# Approximate values from a learned model for possibly hypothetical materials

amorphous Ge27Sb16Ga5Se52 by ML-r²SCAN+D3 (remark: a learned potential made the glass) → formation energy -0.17 eV atom⁻¹
BaLuGaO4 (space group Pnma) by ML-r²SCAN → total (electronic + ionic) dielectric constant 14.3